Neural-network predictions for known or invented materials (not first-principles results)

When niobium-germanium(110) [Pm3̄n]/copper gallium diselenide (103) [I4̄2d] is calculated with ML-r²SCAN+rVV10 with HSE06 band edges (remark: this method failed a lab check), the n-SBH is 0.61 eV. When niobium-tin(110) [Pm3̄n]/CaGe₂O₅(010) [P1̄] is calculated with ML-r²SCAN+rVV10 with HSE06 band edges (remark: this method failed a lab check), the n-SBH is 0.64 eV.